Source of all values: a machine-learned model estimating the named method's output, not calculations or measurements. Some random noise has been added.

Method: ML-predicted r2SCAN+rVV10; property: relaxed separation work; structure: Nb-ended NbB2(0001) (aluminium diboride structure) covered first with F impurities at 4.0e14 cm⁻² and then with In(101) (remark: this method has passed no lab check, and failed one on pairs that react); value: 2.2 J/m².
Density functional theory with ML-predicted r2SCAN puts the separation energy per unit area (after relaxation, impurity kept on the side that minimizes the energy) for Cd(0001) on Al-ended AlB2(0001) (aluminium diboride structure) with Cr impurities at 1.1e15 cm⁻² trapped beneath the film (remark: not checked against measurements) at 2.28 J/m2.
Modelling the Au(001)/Ni2B(112) (CuAl2 structure) stack with H at an areal density of 4.7 nm^-2 between the layers (remark: this method has passed no lab check, and failed one on pairs that react) with ML-predicted r2SCAN+rVV10, one finds that the relaxed separation work is 2.4 J/m².
Result for Mo(110) on LiF(001) (rock salt structure) with P at 7.9 atoms per nm² where the two meet (remark: not checked against measurements), ML-predicted r2SCAN level, relaxed separation energy per unit area: 0.07 J/m².
According to ML-predicted r2SCAN, the relaxed separation energy per unit area for the CoAl(110)/baddeleyite-type ZrO2(-111) interface after the addition of 9.8 atoms/nm² of N (remark: not checked against measurements) equals 1.5 J/m².
Going by ML-predicted r2SCAN+rVV10, the interfacial work of separation (both surfaces relaxed, impurity retained by the one that binds it more strongly) for fluorite-type CaF2(111) coated with Co(0001), with C impurities at 1.0e15 cm⁻² at the boundary (remark: this method failed a lab check: a work of adhesion's change between two substrates) should be 0.3 J/m².
